Surrogate-model predictions

surrogate DFT-HSE06 run on o-HfO2 in Pca21, vacant Hf site complexed with O-site N finished: binding energy ((N_O-Va_Hf)[-] formed from N_O[0] + Va_Hf[-], positive if bound) = 3.55 eV
ML-predicted DFT-HSE06 run on wurtzite GaN in P63mc, Si on Ga's site next to a vacancy of N finished: binding energy (Fermi level at the conduction band minimum, positive if bound) = 0.29 eV